HfPd2Pt6 [Fmmm, orthorhombic]; ML-DFT-r2SCAN; absorptive part ε2 of the interband dielectric function averaged from 800 to 2500 nm 55.2
La5Be2Pt5 [R-3m]; ML-DFT-r2SCAN; absorptive part ε2 of the interband dielectric function averaged from 800 to 2500 nm 39.3
HfNi5Sb [P4/mmm, tetragonal]; ML-DFT-r2SCAN; absorptive part ε2 of the interband dielectric function averaged from 800 to 2500 nm 44.8
Zn4In2Ga9Si2Ag [C2/c, monoclinic]; ML-DFT-r2SCAN; absorptive part ε2 of the interband dielectric function averaged from 800 to 2500 nm 90.2
ScRhSnP [F-43m]; ML-DFT-r2SCAN; absorptive part ε2 of the interband dielectric function averaged from 800 to 2500 nm 22.7
LaZrIn6 [Cmmm]; ML-DFT-r2SCAN; absorptive part ε2 of the interband dielectric function averaged from 800 to 2500 nm 44.6
Ga3Co36Sn6Ir2Pt31 [P-3m1, trigonal]; ML-DFT-r2SCAN; absorptive part ε2 of the interband dielectric function averaged from 800 to 2500 nm 45.9
Zn6Ga2CoNi9Sn6 [F-43m, cubic]; ML-DFT-r2SCAN; absorptive part ε2 of the interband dielectric function averaged from 800 to 2500 nm 26.2
V2Co2Rh [P4/mbm, tetragonal]; ML-DFT-r2SCAN; absorptive part ε2 of the interband dielectric function averaged from 800 to 2500 nm 50.8
SrPtSb2 [Cmmm, orthorhombic]; ML-r2SCAN+rVV10; absorptive part ε2 of the interband dielectric function averaged from 800 to 2500 nm 19.4
NiRuPd2 [Fm-3m, cubic]; ML-DFT-r2SCAN; absorptive part ε2 of the interband dielectric function averaged from 800 to 2500 nm 85.0
Ca2Pt3In [R-3m, rhombohedral]; ML-DFT-r2SCAN; absorptive part ε2 of the interband dielectric function averaged from 800 to 2500 nm 42.4
Ca4Zn2As6Rh15 [Aem2, orthorhombic]; ML-DFT-r2SCAN; absorptive part ε2 of the interband dielectric function averaged from 800 to 2500 nm 40.5
La2Rh [Fm-3m, cubic]; ML-DFT-r2SCAN; absorptive part ε2 of the interband dielectric function averaged from 800 to 2500 nm 30.3
SrPd2GaP [P4/nmm, tetragonal]; ML-DFT-r2SCAN; absorptive part ε2 of the interband dielectric function averaged from 800 to 2500 nm 28.5
Zr6Al2Ni3Ag [Imma]; ML-DFT-r2SCAN; absorptive part ε2 of the interband dielectric function averaged from 800 to 2500 nm 45.3
Ba4Zn2Ag3 [C2/m, monoclinic]; ML-DFT-r2SCAN; absorptive part ε2 of the interband dielectric function averaged from 800 to 2500 nm 34.5
TaCu2Ru [I4/mmm, tetragonal]; ML-DFT-r2SCAN; absorptive part ε2 of the interband dielectric function averaged from 800 to 2500 nm 19.1
Ga2BiAs [R3m, rhombohedral]; ML-r2SCAN+rVV10; absorptive part ε2 of the interband dielectric function averaged from 800 to 2500 nm 7.1
ScCu2Zn2 [P4/mbm]; ML-DFT-r2SCAN; absorptive part ε2 of the interband dielectric function averaged from 800 to 2500 nm 45.1
Y3Cu6Si5Sn8 [Cmcm]; ML-DFT-r2SCAN; absorptive part ε2 of the interband dielectric function averaged from 800 to 2500 nm 49.9
AgPt3O6 [Cmmm, orthorhombic]; ML-DFT-r2SCAN; absorptive part ε2 of the interband dielectric function averaged from 800 to 2500 nm 3.2
FeAl5Nb4 [P4/mmm, tetragonal]; ML-DFT-r2SCAN; absorptive part ε2 of the interband dielectric function averaged from 800 to 2500 nm 46.0
YNiGe [I41md, tetragonal]; ML-DFT-r2SCAN; absorptive part ε2 of the interband dielectric function averaged from 800 to 2500 nm 30.6